These calculated values have been blurred a little, so none is exact

We ran approximate HSE06 on Fe at the Ga position paired with S at the O position in β-Ga<sub>2</sub>O<sub>3</sub> (C2/m) (remark: Fe_Ga–S_O(+5) may not be converged; Fe_Ga–S_O(+4) may not be converged; the host may rearrange around Fe_Ga–S_O(+5)) and found that its ε(5+/4+) − E<sub>v</sub> is 0.82 eV.
When Cd at the In position paired with a vacant P site in zinc blende InP is calculated with approximate HSE06, the binding energy (positive if bound) for Cd<sub>In</sub><sup>-</sup> + Va<sub>P</sub><sup>+</sup> ⇌ (Cd<sub>In</sub>-Va<sub>P</sub>)<sup>0</sup> is 0.87 eV.